Surrogate-model predictions (not calculations)

a-AlSiHfON (32.1 at.% Al, 8.2 at.% Si, 3 at.% Hf, 28.3 at.% O and 28.3 at.% N) by ML-r2SCAN with HSE06's shift (remark: a learned potential made the glass; this method failed a lab check) => predicted optical gap E_opt from Tauc extrapolation 4.39 eV
amorphous Si39Al38Ca14B9 oxide by ML-r2SCAN with HSE06's shift (remark: a learned potential made the glass; this method failed a lab check) => predicted optical gap E_opt from Tauc extrapolation 6.54 eV
a-Te-Ge-In-Se (16 at.% Ge, 15 at.% In and 6 at.% Se, balance Te) by ML-r2SCAN with HSE06's shift (remark: a learned potential made the glass; this method failed a lab check) => predicted optical gap E_opt from Tauc extrapolation 0.66 eV
amorphous magnesium boron calcium oxide (B/(Mg+B+Ca) = 0.45, Ca/(Mg+B+Ca) = 0.04) by ML-r2SCAN with HSE06's shift (remark: a learned potential made the glass; this method failed a lab check) => predicted optical gap E_opt from Tauc extrapolation 6.08 eV
amorphous Mo60La40 oxide by ML-r2SCAN with HSE06's shift (remark: a learned potential made the glass; this method failed a lab check) => predicted optical gap E_opt from Tauc extrapolation 4.23 eV
amorphous B56La25Fe19 oxide by ML-r2SCAN with HSE06's shift (remark: a learned potential made the glass; this method failed a lab check) => predicted optical gap E_opt from Tauc extrapolation 4.62 eV
amorphous tantalum boron phosphorus oxide (B/(Ta+B+P) = 0.14, P/(Ta+B+P) = 0.14) by ML-r2SCAN with HSE06's shift (remark: a learned potential made the glass; this method failed a lab check) => predicted optical gap E_opt from Tauc extrapolation 4.76 eV
a-SiCaON (30.4 at.% Si, 11.8 at.% Ca, 27.7 at.% O and 30 at.% N) by ML-r2SCAN with HSE06's shift (remark: a learned potential made the glass; this method failed a lab check) => predicted optical gap E_opt from Tauc extrapolation 5.04 eV
amorphous Nb91Pd9 oxide by ML-r2SCAN with HSE06's shift (remark: a learned potential made the glass; this method failed a lab check) => predicted optical gap E_opt from Tauc extrapolation 3.97 eV
amorphous lanthanum zirconium titanium oxide (Zr/(La+Zr+Ti) = 0.41, Ti/(La+Zr+Ti) = 0.18) by ML-r2SCAN with HSE06's shift (remark: a learned potential made the glass; this method failed a lab check) => predicted optical gap E_opt from Tauc extrapolation 4.66 eV
a-Te-Se-Ge (36 at.% Se and 5 at.% Ge, balance Te) by ML-r2SCAN with HSE06's shift (remark: a learned potential made the glass; this method failed a lab check) => predicted optical gap E_opt from Tauc extrapolation 0.67 eV
a-In-Se-Te (32 at.% Se and 24 at.% Te, balance In) by ML-r2SCAN with HSE06's shift (remark: a learned potential made the glass; this method failed a lab check) => predicted optical gap E_opt from Tauc extrapolation 0.91 eV
a-Ge-Se-Te-In (29 at.% Se, 21 at.% Te and 16 at.% In, balance Ge) by ML-r2SCAN with HSE06's shift (remark: a learned potential made the glass; this method failed a lab check) => predicted optical gap E_opt from Tauc extrapolation 0.51 eV
amorphous hafnium niobium oxide (Nb/(Hf+Nb) = 0.33) by ML-r2SCAN with HSE06's shift (remark: a learned potential made the glass; this method failed a lab check) => predicted optical gap E_opt from Tauc extrapolation 4.34 eV
amorphous La59Mg16Hf14Zr11 oxide by ML-r2SCAN with HSE06's shift (remark: a learned potential made the glass; this method failed a lab check) => predicted optical gap E_opt from Tauc extrapolation 5.20 eV
amorphous hafnium zirconium silicon tantalum oxide (Hf0.83Zr0.07Si0.06Ta0.04O2.02) by ML-r2SCAN with HSE06's shift (remark: a learned potential made the glass; this method failed a lab check) => predicted optical gap E_opt from Tauc extrapolation 5.29 eV